Neural-network predictions for known or invented materials

[ML-hybrid DFT (HSE06)] DyFeC6N6 (10-10) (space group P63/mmc), from the bulk band edges (remark: 4f levels left out): ionisation energy = 8.16 eV
[ML-r2SCAN+rVV10] 1L InSe/Ga(010) interface: Wad (unrelaxed) = 0.41 J/m^2
[ML-r2SCAN+rVV10] SnZnAl2TeO8 (space group Pmma): formation enthalpy = -2.22 eV/atom
[ML-DFT (r2SCAN)] crystalline Ir3Ni/amorphous ZrO2, with 2 interfacial O atoms per nm² (remark: a learned potential made the glass; this method failed a lab check): eWF = 5.12 eV
[an ML model of a learned potential] amorphous AsSbTeSeS (atomic ratio As:Sb:Te:Se:S = 15:10:39:19:17): mass per unit volume = 4.90 g/cm^3
[ML-hybrid DFT (HSE06)] Zn5Te3Pd3SO19 (space group P21/m): estimated Eg = 2.65 eV
[ML-r2SCAN and HSE06] HgSO4 (space group Pnma): static dielectric constant = 11.9
[ML-r2SCAN with HSE06's shift] amorphous Hf18.2Te5.4Nb5.1Ta3.2O68.1 (remark: a learned potential made the glass; this method failed a lab check): estimated optical band gap (Tauc) = 4.17 eV